All values below are estimates from a machine-learned model of what the named method would give, not calculations or measurements. Some random noise has been added.

For one Co atom in an interstitial position and a vacant Sn site in adjacent positions in the rutile SnO2 lattice, the binding energy (energy released when two neutral defects form a neutral pair) expected from surrogate HSE06 is about 8.86 eV.
The surrogate HSE06 pairwise binding energy for Cr substituting for Sn immediately neighbouring Ta on the Sn sublattice in SnO (P4/nmm) (remark: all defects neutral) is 0.30 eV.
The surrogate HSE06 result for the pair binding energy of B substituting for Ge and the Zr_i defect on neighbouring sites in Ge (Fd-3m) (remark: all defects neutral) is about 1.63 eV.
Property: solute segregation energy (energy with the dopant at its preferred interface site less that with it in the semiconductor); system: substitutional Sn on the Ge site where CoSi2 meets Ge(111) (remark: an idealized interface); surrogate r2SCAN value: 0.0 eV.
